{"formula": "sodium yttrium molybdenum oxide (NaYMo2O8)", "sg": "No. 2", "xc": "ML-HSE06", "electronic part of the relative permittivity (εel)": 3.51}
{"formula": "La", "sg": "No. 194", "case": "dilute Al solute", "xc": "ML-r2SCAN", "impurity solution energy relative to its pure element [eV]": -0.65}
{"formula": "intermetallic Ba2IrPtIn4", "sg": "No. 38", "xc": "ML-r2SCAN", "E_f [eV atom⁻¹]": -0.65}
{"formula": "KTcO4", "sg": "I41/a", "xc": "ML-r2SCAN", "effective hole mass [mₑ]": 8.4}